The numbers that follow are not calculations or measurements: all are machine-learned estimates of what the specified method would give. Some random noise has been added.

In the surrogate r²SCAN+rVV10 description of TaN-terminated Ta₂N(1̄21̄1) coated with Li(110), with Cl at a dose of 1.4e15 cm^-2 at the boundary (remark: this method has passed no lab check, and failed one on pairs that react), the separation energy per unit area (after relaxation, impurity kept on the side that minimizes the energy) is about 0.5 J m⁻².
According to surrogate r²SCAN+rVV10, the work of adhesion (energy per area to part the interface into relaxed surfaces, leaving the impurity where the energy is lower) for an overlayer of TiN(001) on rock salt-type TaN(110) with Cr at 13.8 atoms per nm² at the buried interface (remark: this method has passed no lab check, and failed one on pairs that react) equals about 3.1 J m⁻².
Surrogate r²SCAN+rVV10 predicts the work of separation after relaxation for the Cd(0001)/B-terminated ScB₂(112̄1) interface after the addition of 8.4e14 C atoms per square centimetre (remark: this method has passed no lab check, and failed one on pairs that react) to be about 0.4 J m⁻².
Using surrogate r²SCAN+rVV10, we find that the film-substrate work of separation (including relaxation, with the impurity remaining on the surface where it is more stable) for the Cu(111)/ZnTiO₃(0001) junction incorporating 9.0e14 F atoms per square centimetre (remark: this method failed a lab check: a work of adhesion's change between two substrates) is about 1.0 J m⁻².
For the CuAu(101)/MoO₂(1̄01) boundary decorated with Ti at a coverage of 0.81 ML (remark: this method has passed no lab check, and failed one on pairs that react), the relaxed work of adhesion expected from surrogate r²SCAN+rVV10 is 2.11 J m⁻².
Property: work of separation (relaxed separated slabs minus the joined interface, per unit area, with the impurity on its preferred side); system: the interface between Pd(111) and TiN(110) containing 3.4 Cr atoms per square nanometre (remark: not checked against measurements); surrogate DFT (r2SCAN) value: about 3.3 J m⁻².
Entry for Ag(111) on Ta₃N₅(110) with 11.6 atoms of S per square nanometre trapped beneath the film (remark: this method failed its lab check): surrogate r²SCAN+rVV10 interfacial work of separation = 0.8 J m⁻².
Density functional theory with surrogate r²SCAN+rVV10 puts the relaxed work of adhesion for a film of Ag(111) on NiGe(111) with 4.9 atoms/nm² of Cl at the interface (remark: this method has passed no lab check, and failed one on pairs that react) at 0.5 J m⁻².
In surrogate r²SCAN+rVV10, the relaxed separation work (lower of the values for leaving the impurity on the film or on the substrate) associated with W(110) bonded to CaZrO₃(001) with an amount of H equivalent to 0.83 ML in between (remark: this method failed a lab check: a work of adhesion's change between two substrates) is 1.4 J m⁻².
According to surrogate r²SCAN+rVV10, the film-substrate work of separation (including relaxation, with the impurity remaining on the surface where it is more stable) for TiN(001) deposited over 8.0 atoms/nm² of Mn on ZnTiO₃(101̄4) (remark: this method failed a lab check: a work of adhesion's change between two substrates) equals about 1.8 J m⁻².
Going by surrogate r²SCAN+rVV10, the separation energy per unit area (after relaxation, impurity kept on the side that minimizes the energy) for an overlayer of Cr(110) on baddeleyite-type HfO₂(1̄11) with 1.1e15 atoms/cm² of P at the buried interface (remark: this method failed a lab check: a work of adhesion's change between two substrates) should be 1.0 J m⁻².
The relaxed separation energy per unit area for an interface holding 8.6 atoms/nm² of C between Co(0001) and α-cristobalite-type SiO₂(101) (remark: this method failed a lab check: a work of adhesion's change between two substrates), according to surrogate r²SCAN+rVV10, is 0.6 J m⁻².
Turning to Pd(111) deposited over 6.8e14 P atoms per square centimetre on polar orthorhombic hafnia-type HfO₂(110) (remark: not checked against measurements), the surrogate DFT (r2SCAN) relaxed separation energy per unit area amounts to about 0.6 J m⁻².
For Sc-terminated ScB₂(0001) coated with Cu(111), with Al impurities at 1.3e15 cm⁻² at the boundary (remark: not checked against measurements), we find the surrogate DFT (r2SCAN) relaxed film-substrate work of separation to be about 2.9 J m⁻².
Applied to an overlayer of CuZn(110) on MgO(110) with B at 9.4 atoms per nm² at the buried interface (remark: this method failed a lab check: a work of adhesion's change between two substrates), surrogate r²SCAN+rVV10 gives the work of separation (relaxed separated slabs minus the joined interface, per unit area, with the impurity on its preferred side) as about 2.0 J m⁻².
